{"formula": "Y₄GaSbS₉", "sg": "Aea2, #41", "xc": "ML-HSEsol", "static dielectric constant κ": 17.9}
{"formula": "LiBa₂Fe₂N₃", "sg": "C2/c, #15", "xc": "ML-r2SCAN and HSE06", "static dielectric constant κ": 16.8}
{"formula": "SrTiSF₄", "sg": "Pca2₁, #29", "xc": "ML-HSE06", "static dielectric constant κ": 12.9}
{"formula": "Tl₃ScSb₂Te₂Se₄", "sg": "P3̄m1, #164", "xc": "ML-r2SCAN", "static dielectric constant κ": 105}
{"formula": "Pb₂AcPaSe₆", "sg": "R3, #146", "xc": "ML-r2SCAN and r2SCAN+rVV10", "static dielectric constant κ": 25.4}
{"formula": "SrPoO3", "sg": "Pnma", "xc": "ML-r2SCAN+U", "static dielectric constant κ": 24.3}
{"formula": "TbIrRhO₄F", "sg": "P1̄, #2", "xc": "ML-r2SCAN", "static dielectric constant κ": 14.4}
{"formula": "TbYbAl3Ga3Cl24", "sg": "P3112", "xc": "ML-r2SCAN and r2SCAN+rVV10", "static dielectric constant κ": 4.99}
{"formula": "Ca2InIrO6", "sg": "C2/m", "xc": "ML-PBEsol+U", "static dielectric constant κ": 21.9}
{"formula": "ZnBr₂", "sg": "P2₁3, #198", "xc": "ML-PBE0", "static dielectric constant κ": 5.90}
{"formula": "Sr₈Pt₇ZrTe₈O₄₈", "sg": "P312, #149", "xc": "ML-r2SCAN", "static dielectric constant κ": 9.7}
{"formula": "AgVSi₂S₆", "sg": "P2/c, #13", "xc": "ML-r2SCAN+rVV10 and PBEsol+U", "static dielectric constant κ": 13.3}
{"formula": "Ca8Si3TeO13", "sg": "P-31m", "xc": "ML-r2SCAN and r2SCAN+rVV10", "static dielectric constant κ": 12.5}
{"formula": "Cu2HgSiS4", "sg": "Pmn21", "xc": "ML-r2SCAN", "static dielectric constant κ": 12.4}
{"formula": "ThNBr", "sg": "Pmmn", "xc": "ML-r2SCAN and r2SCAN+rVV10", "static dielectric constant κ": 15.7}
{"formula": "Ga₂SiSe", "sg": "I4̄2d, #122", "xc": "ML-r2SCAN", "static dielectric constant κ": 14.3}